Surrogate-model predictions

BN (F-43m), vacancy of N next to interstitial Cl by surrogate HSE06 → binding energy ((v_{N}-Clᵢ)• from v_{N}• + Clᵢ×, > 0 is attractive) 3.69 eV
m-hafnium(IV) oxide, Se_{O}–Zr_{Hf} complex by ML-predicted HSE06 → binding energy ((Se_{O}-Zr_{Hf})•••••• from Se_{O}•••••• + Zr_{Hf}×, > 0 is attractive) -0.06 eV
zincblende SiGe, Geᵢ–Oᵢ complex, ordered alloy structure by surrogate HSE06 → binding energy (neutral defects, > 0 is attractive) 0.67 eV
monoclinic HfZrO₄ (hafnium zirconate) (Pc, No. 7), Fe_{Hf}–W_{Hf} complex, ordered alloy structure by ML-predicted HSE06 → binding energy ((Fe_{Hf}-W_{Hf})′′′ from Fe_{Hf}′′ + W_{Hf}′, > 0 is attractive) -0.14 eV
quartz (silicon(IV) oxide) (P3₂21, No. 154), Y_{Si}–Crᵢ complex by estimated HSE06 → binding energy (EF at the CBM, > 0 is attractive) 0.17 eV
wurtzite GaN (P63mc), F on N's site next to interstitial Cu by ML-HSE06 → binding energy ((F_{N}-Cuᵢ)• from F_{N}× + Cuᵢ•, > 0 is attractive) 1.27 eV
4H-carborundum, Be_{Si}–Bi_{C} complex by ML-estimated HSE06 → binding energy ((Be_{Si}-Bi_{C})•• from Be_{Si}× + Bi_{C}••, > 0 is attractive) 3.04 eV
ZrSiO4 (I41/amd), Lu on Zr's site next to Ti on Si's site by ML-estimated HSE06 → binding energy (neutral defects, > 0 is attractive) 0.22 eV
wurtzite ZnO (P63mc), As on O's site next to Ni on Zn's site by ML-estimated HSE06 → binding energy ((As_{O}-Ni_{Zn})••• from As_{O}••• + Ni_{Zn}×, > 0 is attractive) 1.25 eV
AlN (aluminium nitride), Fe_{Al}–Hᵢ complex by estimated HSE06 → binding energy ((Fe_{Al}-Hᵢ)′′ from Fe_{Al}′ + Hᵢ′, > 0 is attractive) -0.21 eV
GaAs (gallium monoarsenide), C_{As}–Ga_{As} complex by estimated HSE06 → binding energy ((C_{As}-Ga_{As})′ from C_{As}′ + Ga_{As}×, > 0 is attractive) 0.24 eV
Si (elemental silicon), C_{Si}–Cl_{Si} complex by surrogate HSE06 → binding energy ((C_{Si}-Cl_{Si})• from C_{Si}× + Cl_{Si}•, > 0 is attractive) 1.23 eV
β-gallium sesquioxide, complex of substitutional fluorine on the oxygen site and an interstitial vanadium atom by surrogate HSE06 → binding energy ((F_{O}-vanadiumᵢ)••• from F_{O}• + vanadiumᵢ••, > 0 is attractive) -0.76 eV
hexagonal lanthanum sesquioxide (P3̄m1, No. 164), Se_{O}–Si_{La} complex by estimated HSE06 → binding energy ((Se_{O}-Si_{La})••••• from Se_{O}•••• + Si_{La}•, > 0 is attractive) 1.31 eV
monoclinic InGaZnO₄ (indium gallium zinc oxide) (P2/m, No. 10), Ca_{Ga}–Li_{Zn} complex, ordered alloy structure by surrogate HSE06 → binding energy ((Ca_{Ga}-Li_{Zn})• from Ca_{Ga}× + Li_{Zn}•, > 0 is attractive) 0.71 eV
alpha-aluminum(III) oxide (R3̄c, No. 167), C_{O}–Cuᵢ complex by ML-HSE06 → binding energy ((C_{O}-Cuᵢ)•••• from C_{O}•• + Cuᵢ••, > 0 is attractive) -0.37 eV